Surrogate-model predictions for real and hypothetical materials.

Calculations on the Cd0.9375Mg0.0625S0.5Te0.5/In0.125Al0.625Ga0.25Sb heterojunction on a (001) AlSb substrate with ML-HSE06 + spin-orbit coupling (remark: this method failed a lab check) yield a valence band offset E_v(Cd0.9375Mg0.0625S0.5Te0.5) − E_v(In0.125Al0.625Ga0.25Sb) of -0.95 eV. Calculations on Ta8Nb4Tc3C12 (space group Cm) with ML-DFT-r2SCAN yield a bulk elastic modulus of 300 GPa. With ML-r2SCAN with HSE06 band edges, we obtain for a Cl atom occupying an O lattice site in Ba4Nb2TeO12 (space group R3m) (remark: further charges may be stable) a transition level ε(0/−) measured from the VBM of 3.64 eV. With ML-DFT-r2SCAN, we obtain for Mg14Al7InSb17 (space group C2) a bulk elastic modulus of 44.7 GPa. Calculations on Co4Sn3Pt2Rh3 (space group Ibam) with ML-DFT-r2SCAN yield a predicted electronic band gap of 0.00 eV. Calculations on Sc7CB5 (space group Cmcm) with ML-DFT-HSE06 yield a predicted electronic band gap of 0.00 eV. With ML-DFT-r2SCAN, we obtain for PdCoSi2 (space group Cmcm) (remark: without LO-TO splitting) a highest Γ-point phonon frequency of 427 cm-1. Calculations on crystalline Ti3Nb on amorphous ZrO2 with 4.5 O/nm² between them with ML-DFT-r2SCAN (remark: a learned potential made the glass; this method failed a lab check) yield a gate electrode EWF of 3.59 eV.